Estimates for ideal, clean interfaces

[ML-r2SCAN+rVV10] F-43m AlP(111)A on R-3m SnSb2Te4(0001): work of interfacial separation = 0.6 J m⁻²
[ML-r2SCAN+rVV10] Fd-3m YPt2(111) on P6/mmm TiB2(0001): work of interfacial separation = 5.58 J m⁻²
[ML-r2SCAN+rVV10] trigonal Ag2BaS2 (0001) grown on chalcopyrite-type CuPN2 (100): work of interfacial separation = 1.38 J m⁻²
[ML-r2SCAN+rVV10] rhombohedral Bi3Se4 (0001) grown on cubic Laves phase YRh2 (100): work of interfacial separation = 2.69 J m⁻²